Estimates, from a fitted model

compound | ML-estimated static dielectric constant ε(0)
Ba2YNbSm0.0016Ce0.0144O6.032 | 43
Cd3Mg2Ge2P6 | 14
Lu2NaN2O2 | 15
P3H2O8 | 4.8
Co2Cl2O5 | 5.9
Be0.1Mg0.9O | 10
O7V2Sm2 | 54
Pr2BaPtO6 [P21/c] | 20
CdBF5 | 5.8
Na3SbB0.059O3.839S0.25 | 8
Ag2C0.8V0.2O3 [P21/m, monoclinic] | 14
Be0.23Mg0.77O | 10
SbH3C2O5 [I-42d, tetragonal] | 6.0
Ba2NdNb0.85Ta0.15Y0.018O6.036 | 43
Al0.9In0.1N [P63mc, hexagonal] | 10
CoHoS3 | 17
Ca4GdB3Te0.7O9.3 | 11
Pt3S2F18 | 3.6
Ca0.95Fe0.05O | 13
Ru0.2475Ir0.0025Zr0.25Te0.25Ca0.25O2 | 17
SrTe3S10 [P21, monoclinic] | 15
LiSiIn | 21
W3Mn2O8 | 13
PbTi2BaO6 [P4mm, tetragonal] | 400
AlTaCa4O8 | 16
MgFeYO4 | 15
NbCaAs6NO11 | 16
Se0.9Ge0.1 | 11
BaLa2PdO6 | 20
Na2CuGe | 14
BiCa4B3O10 [Cm, monoclinic] | 15
V4CaK2O12 [P4/nbm, tetragonal] | 8